Machine-learning estimates, not calculations

Ag(111) [Fm-3m] on top of KZnF$_{3}$(110) [Pm-3m] / estimated r²SCAN+rVV10 (remark: this method failed a lab check: work of separation) / interface separation energy: 0.48 J/m^2
Ti(0001) on BiOCl(001) (matlockite structure) / estimated r²SCAN+rVV10 (remark: this method failed a lab check: a work of adhesion's change between two substrates) / work of interfacial separation per unit area: 2.15 J/m^2
AgBr(100) [Fm-3m] on top of InGaO$_{3}$(11-20) [P6$_{3}$/mmc] / estimated r²SCAN+rVV10 / interface separation energy: 0.99 J/m^2
ZrGe(001) [Pnma] on top of Pt$_{2}$Si(112) [I4/mmm] / estimated r²SCAN+rVV10 / interface separation energy: 2.65 J/m^2
Ge(100) [Fd-3m] on top of CoAl$_{2}$O$_{4}$(100) [Fd-3m] / estimated r²SCAN+rVV10 / interface separation energy: 1.66 J/m^2
MgF$_{2}$(101) [P4$_{2}$/mnm] on top of GeS(100) [Pnma] / estimated r²SCAN+rVV10 / interface separation energy: 0.3 J/m^2
PdGa(111) [P2$_{1}$3] on top of Ni$_{3}$Sn$_{4}$(001) [C2/m] / estimated r²SCAN+rVV10 / interface separation energy: 2.55 J/m^2
Nb$_{6}$C$_{5}$(110) [C2/m] on top of RuB$_{2}$(100) [Pmmn] / estimated r²SCAN+rVV10 / interface separation energy: 3.69 J/m^2
BN(100) [F-43m] on top of DyCl$_{3}$(001) [Cmcm] / estimated r²SCAN+rVV10 / interface separation energy: 0.71 J/m^2
Mg(0001) deposited on C-ended W$_{2}$C(110) / estimated r²SCAN+rVV10 (remark: this method has passed no lab check, and failed one on pairs that react) / work of interfacial separation per unit area: 2.38 J/m^2
Pm-3m YbIn(111) on P63mc GaN(10-10) / estimated r²SCAN+rVV10 (remark: this method failed a lab check: work of separation) / interface separation energy: 1.65 J/m^2
LaCuO$_{3}$(11-20) [R-3c] on top of CdF$_{2}$(110) [Fm-3m] / estimated r²SCAN+rVV10 (remark: this method failed a lab check: work of separation) / interface separation energy: 1.17 J/m^2
I4/m Nb5Se4(110) on Fd-3m ZnAl2S4(100) / estimated r²SCAN+rVV10 (remark: this method failed a lab check: work of separation) / interface separation energy: 0.56 J/m^2
Fm-3m Ac(111) on I4/mmm Sr2TiO4(110) / estimated r²SCAN+rVV10 (remark: this method failed a lab check: work of separation) / interface separation energy: 1.29 J/m^2
P63/mmc Be(10-10) on Fm-3m TiC(100) / estimated r²SCAN+rVV10 / interface separation energy: 2.6 J/m^2
R-3 MgTiO3(01-12) on Pna21 MgSiN2(010) / estimated r²SCAN+rVV10 / interface separation energy: 3.39 J/m^2